| compound | symmetry | functional | intrinsic resistivity at 300 K [micro-ohm cm] |
|---|---|---|---|
| TiAu3Zn5 | P63/mcm | ML-DFT (r2SCAN) | 36.6 |
| barium palladium silicide BaPd5Si3 | Cmcm | ML-DFT (r2SCAN) | 48 |
| Sc4Hf2VMoOs8 | P4/mmm | ML-DFT (r2SCAN) | 8.5 |
| Sc-Al compound ScAl3 | Pm-3m | ML-DFT (r2SCAN) | 6.9 |
| Co-Ni-Cu compound Co2NiCu6 | P-3m1 | ML-DFT (r2SCAN) | 4.10 |
| Tm-Pd-Bi compound TmPdBi | P-62m | ML-DFT (r2SCAN) | 61 |
| Hf-Ta-Ag compound Hf2TaAg | P4/mmm | ML-DFT (r2SCAN) | 27.5 |
| La6C2NSe3 | C2/m | ML-DFT (r2SCAN) | 63 |
| Ta4N5 | I4/m | ML-DFT-PBEsol | 43.3 |
| ZnMgPt | Cmcm | ML-DFT (r2SCAN) | 9.0 |
| Ca2MgPd4Sn3 | P-4m2 | ML-DFT-PBEsol | 26.5 |
| barium gold germanide BaAuGe3 | I4mm | ML-DFT (r2SCAN) | 20.3 |
| V16Cu3Si4Ni | P4/mcc | ML-DFT (r2SCAN) | 159 |
| zirconium platinum germanide ZrPtGe | Pnma | ML-DFT (r2SCAN) | 55 |
| Mg2ZrIr2Au | P4/mmm | ML-DFT (r2SCAN) | 9.8 |
| copper manganese indium selenide CuMn4InSe8 | I-4m2 | ML-DFT (r2SCAN) | 88 |